# Predictions of a model fitted to DFT for possibly hypothetical materials (not calculations)

crystal	symmetry	case	method	remark	result
Co$_{2}$Rh$_{2}$AsP	P4mm	-	ML-DFT-r2SCAN	-	electrical resistivity times electron MFP 19.0 ×10⁻¹⁶ Ω m²
ZrMgRh$_{2}$	Pbam	-	ML-DFT-r2SCAN	-	CIELAB lightness L* 75.6
MnCd$_{2}$FePt$_{3}$Au$_{2}$	P$\bar{1}$	-	ML-DFT-r2SCAN	-	charge-current spin polarization P$_{j}$ 49 %
TiIrSb	F-43m	neutral Ir vacancy, Ir-rich	ML-DFT-r2SCAN	-	variation of the total magnetic moment 0.26 Bohr magnetons
SnVMg$_{2}$	P4/mmm	-	ML-DFT-r2SCAN	-	reflectance at 450 nm 53.6 %
ErLu$_{2}$H$_{4}$N$_{4}$Cl$_{4}$O$_{7}$	P$\bar{1}$	-	ML-r²SCAN shifted to the HSE06 gap	-	static index of refraction (electronic only) 1.73
tetragonal PrCu4P3	P4/mmm, tetragonal	-	ML-r²SCAN+rVV10	4f moments left out	FM stabilisation energy against the most favourable competing order 0 meV per magnetic atom
YCo$_{10}$Al$_{2}$	Immm	-	ML-DFT-r2SCAN	-	minimum unscreened plasma energy over polarizations 3.54 eV
LaGe$_{2}$ (lanthanum digermanide)	R$\bar{3}$m	-	ML-DFT-r2SCAN	-	Im ε$_{inter}$ at ħω = 1.25 eV 29.7
VRh4Pt	Cmmm	-	ML-DFT-r2SCAN	-	dip reflectivity R$_{dip}$ 72.9 %
BaTm$_{2}$O$_{4}$	Pnma	-	ML-DFT-r2SCAN	-	frequency of the highest longitudinal optical (LO) mode at the Γ point 594 cm-1
ZnCr3Fe4Ni5Pt4	Pmc21	-	ML-DFT-r2SCAN	-	magnitude of the spin polarization at the Fermi level 28.6 %